AgNbO3–CaZr0.5Ge0.5O3 heterointerface, (001) orientation, at the in-plane lattice constant of BiInO3 by an ML model of a dielectric-dependent hybrid+SOC (remark: this method failed a lab check) → barrier height for electrons going from AgNbO3 to CaZr0.5Ge0.5O3 2.52 eV
1L SnS2 supported on PtTe by ML-r²SCAN+rVV10 → unrelaxed W_sep 0.26 J m⁻²
LiScSe2 (P-3m1, No. 164) by ML-HSE06 → ion-clamped dielectric constant 6.70
H in Cu at 500 K by ML-r2SCAN → grain boundary segregation free energy -0.22 eV
Zr4TiPo2 (I4/mmm) by ML-r²SCAN+D4 → ΔH_f -0.39 eV/atom
TaNi3/InP(001) Schottky junction by ML-r2SCAN → interface energy E_int 0.58 J m⁻²
Nb5SiP2 (I4/mcm, No. 140) by ML-r2SCAN → orientation-averaged linear expansion coefficient α(300 K) 7.0 ppm/K
Ta3W (Cmmm, No. 65) by ML-r2SCAN → estimated VBM–CBM gap 0.00 eV